Machine-learning estimates, not calculations

At the ML-estimated r2SCAN+rVV10 level, the CsCl-type PrMg(110)/monoclinic Ni5Ge3(100) interface shows a work per unit area to separate the interface into two free surfaces of 3.08 J/m^2.